Values estimated by a neural network

We ran ML-r2SCAN, quasi-harmonic to first order on Mg6BaO7 (R-3) and found that its average linear CTE at 300 K (r2SCAN) is 13.0 ppm/K.
We ran ML-r2SCAN, quasi-harmonic to first order on TbNi6Ga4 (R-3m) and found that its average linear CTE at 300 K (r2SCAN) is 13.6 ppm/K.
When CaAl2C2 (I4/mmm) is calculated with ML-r2SCAN, the average linear thermal expansion coefficient at 300 K is 8.3 ppm/K.
We ran ML-r2SCAN on TiB2 (P6/mmm) and found that its average linear thermal expansion coefficient at 300 K is 5.1 ppm/K.
We ran ML-r2SCAN+rVV10 on ordered CdS0.25Se0.75 (R3m) and found that its average linear thermal expansion coefficient at 300 K is 3.5 ppm/K.
We ran ML-r2SCAN on ordered InSb0.125As0.875 (F-43m) and found that its average linear thermal expansion coefficient at 300 K is 5.7 ppm/K.
We ran ML-r2SCAN, quasi-harmonic to first order on SrLa2O4 (Pnma) and found that its average linear CTE at 300 K (r2SCAN) is 13.3 ppm/K.
We ran ML-r2SCAN, quasi-harmonic to first order on Ge2TeP2 (I41md) and found that its average linear CTE at 300 K (r2SCAN) is 7.9 ppm/K.
We ran ML-r2SCAN+rVV10 on Co4SnS8 (F-43m) and found that its average linear thermal expansion coefficient at 300 K is 8.5 ppm/K.
When Y2BiPd2 (F-43m) is calculated with ML-r2SCAN, quasi-harmonic to first order, the average linear CTE at 300 K (r2SCAN) is 13.4 ppm/K.
We ran ML-r2SCAN, quasi-harmonic to first order on Cu5Sn2Au3 (P4/m) and found that its average linear CTE at 300 K (r2SCAN) is 20.6 ppm/K.
We ran ML-r2SCAN, quasi-harmonic to first order on HfTaO3N (Amm2) and found that its average linear CTE at 300 K (r2SCAN) is 3.8 ppm/K.
We ran ML-r2SCAN on Ti6GaGe (Fm-3m) and found that its average linear thermal expansion coefficient at 300 K is 9.0 ppm/K.
We ran ML-r2SCAN, quasi-harmonic to first order on CaZn2In (Pmma) and found that its average linear CTE at 300 K (r2SCAN) is 20.9 ppm/K.
We ran ML-r2SCAN on EuFe2Si2 (I4/mmm) and found that its average linear thermal expansion coefficient at 300 K is 10.3 ppm/K.
When SrLaIr (P3m1) is calculated with ML-r2SCAN, the average linear thermal expansion coefficient at 300 K is 12.3 ppm/K.
We ran ML-r2SCAN+rVV10, quasi-harmonic to first order on Sr2GeS4 (P21/m) and found that its average linear CTE at 300 K (r2SCAN) is 19.8 ppm/K.
When La3Bi2Ga3O12 (Ia-3d) is calculated with ML-r2SCAN, the average linear thermal expansion coefficient at 300 K is 8.3 ppm/K.
We ran ML-r2SCAN+U on BaFe2O4 (Cmc21) and found that its average linear thermal expansion coefficient at 300 K is 9.0 ppm/K.
We ran ML-r2SCAN, quasi-harmonic to first order on Fe2Co5Ni (I4/mmm) and found that its average linear CTE at 300 K (r2SCAN) is 9.7 ppm/K.
When SrPt (Pnma) is calculated with ML-r2SCAN, the average linear thermal expansion coefficient at 300 K is 13.5 ppm/K.
When Co7Rh2 (P-31m) is calculated with ML-r2SCAN, quasi-harmonic to first order, the average linear CTE at 300 K (r2SCAN) is 10.8 ppm/K.
We ran ML-r2SCAN, quasi-harmonic to first order on MnGa3 (Fdd2) and found that its average linear CTE at 300 K (r2SCAN) is 22.2 ppm/K.
When ZnTi3Ir4 (I-42d) is calculated with ML-r2SCAN, quasi-harmonic to first order, the average linear CTE at 300 K (r2SCAN) is 7.8 ppm/K.